Rough figures, taken from calculations and perturbed at random

The B-B pair (B_Si–B_Si) in diamond cubic Si was studied in approximate HSE06, where its E_b (> 0 is attractive) for (B_Si-B_Si)⁰ formed from B_Si⁻¹ + B_Si⁻¹ + 2 h⁺ equals -0.32 eV.
F on O's site next to In on Hf's site in monoclinic HfO2 [P21/c] was studied in approximate HSE06, where its E_b (> 0 is attractive) for E_F at midgap equals 0.35 eV.
Within approximate HSE06, the Si-Al pair (Si_La–Al_La) in hexagonal La₂O₃ is found to have an E_b (> 0 is attractive) for (Al_La-Si_La)⁺¹ formed from Al_La⁰ + Si_La⁺¹ of -0.2 eV.
P on Ge's site next to interstitial H in diamond-cubic Ge [Fd-3m] was studied in approximate HSE06, where its E_b (> 0 is attractive) for (P_Ge-Hᵢ)⁰ formed from P_Ge⁺¹ + Hᵢ⁻¹ equals 0.43 eV.